Surrogate-model predictions

Sr (001) bonded to O-ended delafossite-structured PtCoO2 (01−11); ML-predicted r2SCAN+rVV10 (remark: this method has passed no lab check, and failed one on pairs that react); W_sep: 2.84 J/m2